Calculated results with some random noise added

Calculations on Li migration by the interstitial mechanism in Sc2O3 (space group Ia-3) (bixbyite, charge +1) with approximate r2SCAN yield a migration barrier (in all three dimensions) of 0.05 eV. Calculations on the +1 state of Ni interstitial in Cu2O (cuprite, unpaired electrons: 1) with approximate r2SCAN yield a long-range migration barrier (in all three dimensions) of 0.1 eV. With approximate r2SCAN, we obtain for Mg migration by the interstitial mechanism in HfO2 (space group Pca21) (polar orthorhombic, charge +2) a migration enthalpy (along [0 0 1]) of 2.54 eV. Calculations on interstitial Ni in the +1 charge state in ZnTe (zinc-blende, unpaired electrons: 1) with approximate r2SCAN (remark: By the program's test, r2SCAN's top is a crossing of two electronic states, and not a smooth saddle) yield an activation energy for migration (in all three dimensions) of 0.67 eV.